Machine-learning estimates, not calculations

cadmium telluride, F_{Te}-K_{i} by ML-estimated hybrid DFT (HSE06) (remark: shallow levels aren't counted) -> transition level above valence band (+2/0) 1.08 eV
SiO2 (P3221), Nb migration by the interstitial mechanism, α-quartz, charge +2 by estimated hybrid DFT (HSE06) -> migration barrier 0.53 eV
4H-SiC (P63mc), B on Si's site next to Pt on Si's site by ML-estimated hybrid DFT (HSE06) (remark: shallow levels aren't counted) -> transition level below conduction band (+1/0) 2.74 eV
monoclinic ordered Hf0.5Zr0.5O2 (Pc, monoclinic), As_{O}-Co_{i}, an ordered alloy by ML-hybrid DFT (HSE06) -> binding energy (positive if they attract) (Fermi level at mid-gap) 0.94 eV
monoclinic gallium oxide, As_{O}-Ta_{Ga} by ML-estimated hybrid DFT (HSE06) (remark: shallow levels aren't counted) -> transition level above valence band (+5/+3) 1.19 eV
silicon, Cr_{i}-Fe_{i} by ML-predicted hybrid DFT (HSE06) -> binding energy (positive if they attract) (Cr_i(+1) + Fe_i(0) → Cr_i–Fe_i(+1)) 0.45 eV
silver, V_{Ag}-mediated Mg_{Ag} diffusion by ML-predicted DFT (r2SCAN) -> migration barrier 0.59 eV
rhombohedral perovskite lanthanum aluminate, Mn_{Al}-N_{O} by ML-estimated hybrid DFT (HSE06) (remark: shallow levels aren't counted) -> transition level above valence band (-1/-2) 3.3 eV
alpha-Al2O3 (R-3c), Li on Al's site next to Ta on Al's site by ML-estimated hybrid DFT (HSE06) -> binding energy (positive if they attract) (Fermi level at the valence band's top) -0.34 eV
tetragonal germanium dioxide, Cl_{O}-Y_{Ge} by ML-predicted hybrid DFT (HSE06) (remark: shallow levels aren't counted) -> transition level above valence band (+2/+1) 0.07 eV
tetragonal hafnium silicate (I4_1/amd, tetragonal), K_{i}-Mn_{i} by ML-estimated hybrid DFT (HSE06) -> binding energy (positive if they attract) (Fermi level at the conduction band's bottom) -0.03 eV
gallium arsenide, Hf_{i} diffusion, q=+2 by ML-estimated hybrid DFT (HSE06) -> migration barrier 1.83 eV